Throughout this document, values are a machine-learned model's estimates of what the named functional would produce, not calculations or measurements. Some random noise has been added.

Question: For one Mo atom in an interstitial position at an interface site in the VIr3 (relaxed from COD 1538096)/Ge(001) stack (remark: an idealized interface), what is the best-site segregation energy in ML-r2SCAN? Answer: -2.3 eV.
With exchange and correlation described by ML-r2SCAN, the interfacial segregation energy (energy at the preferred interface site, taking the semiconductor interior as zero) for the TiSi (FeB type)/SiGe(110) interface with the Ti interstitial (remark: an idealized interface) is -2.8 eV.
[ML-r2SCAN] The dopant segregation energy for interstitial H sitting between the Os film and the SiGe(001) surface (remark: an idealized interface) is -1.5 eV.
The ML-r2SCAN result for the interfacial segregation energy of the O interstitial placed at the YPd3-on-Si(001) interface (remark: an idealized interface) is -0.3 eV.
Estimated segregation energy (minimum dopant energy over interface sites minus its energy within the semiconductor) for B on the Si sublattice located at the SiGe(001)/Na boundary (remark: an idealized interface) (ML-r2SCAN): -0.1 eV.
The ML-r2SCAN number for the segregation energy of the S_i defect at the boundary between Ge(001) and a film of ZrSi2 (C49) (remark: an idealized interface) is -3.68 eV.
